To the reader: each result here is what a machine-learned model estimates the named functional would give, not a calculation or measurement. Some random noise has been added.

ML-predicted r2SCAN predicts the relaxed work of separation (cost per unit area of detaching the film, with the impurity on the more favourable face) for a layer of Mo(110) on a substrate of BaO-ended cubic perovskite-type BaTiO3(001) with S impurities at 1.3e15 cm⁻² sandwiched between them (remark: not checked against measurements) to be 0.16 J/m2.
For the defect-defect binding energy of a complex of substitutional Y and La substituting for Si at nearest-neighbour separation in Si (remark: all defects neutral), ML-predicted HSE06 yields 2.3 eV.
We report the ML-predicted HSE06 total binding energy (energy released on assembling the neutral cluster from isolated neutral defects) for a monovacancy with two C and one Si substituted in its first shell in germanium as 0.09 eV.
For a system consisting of Ge containing a single W interstitial attached to the dopant-decorated vacancy SnV, the ML-predicted HSE06 incremental binding energy (separate cluster and interstitial minus the combined complex, all neutral) is 2.99 eV.
For Al(001) deposited over B at 0.83 monolayer coverage on corundum-type Al2O3(0001) (remark: this method failed a lab check: a work of adhesion's change between two substrates), the relaxed work of separation (cost per unit area of detaching the film, with the impurity on the more favourable face) expected from ML-predicted r2SCAN+rVV10 is 1.0 J/m².
The entry for cubic BN containing a single Ni interstitial and a single Al interstitial as nearest neighbours (remark: all defects neutral) records the ML-predicted HSE06 pairwise binding energy as 2.4 eV.
For Ca2In (relaxed from COD 7222694) on Ge(110) with the F_i defect at the interface (remark: an idealized interface), the segregation energy (dopant energy at the best interface site minus that inside the semiconductor) at the ML-predicted r2SCAN level of theory is -3.13 eV.
Checked the ML-predicted r2SCAN work of separation for C-ended antiperovskite-type Ti3AlC(111) covered first with 2.2 atoms of O per square nanometre and then with Ta(110) (remark: not checked against measurements) and got 4.7 J/m².
In this work, the pair binding energy for a single Pd interstitial immediately neighbouring Re occupying one Ge site in germanium (remark: all defects neutral) at the ML-predicted HSE06 level is 1.3 eV.
At the ML-predicted r2SCAN level, the work of separation (relaxed separated slabs minus the joined interface, per unit area, with the impurity on its preferred side) for SnO2(110) (rutile structure) coated with Au(111), with an amount of Mn equivalent to 0.92 ML at the boundary (remark: not checked against measurements) is 2.1 J/m².
Q: What is the ML-predicted r2SCAN work of separation (relaxed separated slabs minus the joined interface, per unit area, with the impurity on its preferred side) for a layer of Rh(111) on a substrate of PtSi(011) (MnP structure) with B at an areal density of 1.9 nm^-2 sandwiched between them (remark: not checked against measurements)? A: 3.1 J/m2.
In the case of an interstitial Ta atom at the buried interface of La-covered Si(111) (remark: an idealized interface), the segregation energy per atom (most stable interface position minus a position inside the semiconductor) from ML-predicted r2SCAN is -0.8 eV.
The ML-predicted r2SCAN result for the bulk-to-interface transfer energy (dopant energy at the best interface site minus that in the semiconductor) of C49-TiSi2 on Ge(001) with Te substituting for Ge at the interface (remark: an idealized interface) is about -2.9 eV.
The entry for one Zr atom in an interstitial position attached to the Se4V complex in silicon records the ML-predicted HSE06 sequential binding energy (energy with which the preformed neutral cluster holds one further neutral interstitial) as about 1.65 eV.
The ML-predicted HSE06 value of the pair binding energy for one Fe atom in place of a host Ge atom in the first coordination shell of Be occupying one Si site in SiGe, ordered as zinc blende (the real alloy is random) (remark: all defects neutral) is 0.26 eV.
In ML-predicted HSE06, the binding energy (separated minus paired, all defects neutral) associated with a substitutional Mn atom directly beside substitutional Mo on the Ge site in Ge is 1.7 eV.
The ML-predicted HSE06 prediction for the binding energy (separated minus paired, all defects neutral) of the Cu interstitial as a nearest neighbour of one Ru atom in an interstitial position in silicon is 0.78 eV.
Evaluating the binding energy (separated minus paired, all defects neutral) for a defect pair in ZnTe (F-43m) with Bi on the Te sublattice next to a single Ge atom replacing Zn with ML-predicted HSE06 gives about 2.4 eV.
